Q: What does ML-r²SCAN+rVV10 give for Hf2ZrO5S (P21/c)?
A: The effective mass (holes) is 1.08 mₑ.

Q: What does ML-r²SCAN+rVV10 give for C2H12N6O6S2Zn (Fdd2)?
A: The effective mass (holes) is 8.8 mₑ.

Q: What does ML-r²SCAN+rVV10 give for Na2CaThSe4 (P2/m)?
A: The effective mass (holes) is 1.34 mₑ.

Q: What does ML-r²SCAN+rVV10 give for Cs2Tl3Br5 (C2/m)?
A: The effective mass (holes) is 1.92 mₑ.

Task: estimate the ML-r²SCAN+rVV10 result for Si22H22O4 (P-1).
Answer: effective mass (holes) 1.66 mₑ

Q: What does ML-r2SCAN meta-GGA give for CsLi6NbO6 (R-3m)?
A: The effective mass (holes) is 1.99 mₑ.

Q: What does ML-r2SCAN meta-GGA give for Cs9Sn12AuF2 (P-1)?
A: The effective mass (holes) is 2.05 mₑ.

Task: estimate the ML-r²SCAN+rVV10 result for C4H6Br2O (Cmmm).
Answer: effective mass (holes) 3.3 mₑ

Task: estimate the ML-r²SCAN+rVV10 result for RaCa2As2 (P-3m1).
Answer: effective mass (holes) 1.76 mₑ

Task: estimate the ML-r²SCAN+rVV10 result for RbCeSiS4 (Pmc21).
Answer: effective mass (holes) 26.8 mₑ

Task: estimate the ML-HSE06 with spin-orbit coupling where it matters, averaged at 300 K result for ordered Mg0.75Zn0.25SiN2 (P42212) (carriers: holes).
Answer: HSE06 mean hole effective mass mh* 2.17 mₑ

Task: estimate the ML-r2SCAN meta-GGA result for AgCrSnS3 (Cmcm).
Answer: effective mass (holes) 0.97 mₑ

Q: What does ML-r2SCAN meta-GGA give for KCu2O2 (Pnma)?
A: The effective mass (holes) is 4.4 mₑ.

Task: estimate the ML-r²SCAN+rVV10 result for Sr2Cd2O2SeS (P3m1).
Answer: effective mass (holes) 1.05 mₑ

Q: What does ML-r²SCAN+rVV10 give for C11H16O2 (P21)?
A: The effective mass (holes) is 10.5 mₑ.

Q: What does ML-r2SCAN meta-GGA give for MgCuF4 (I4/mcm)?
A: The effective mass (holes) is 21.0 mₑ.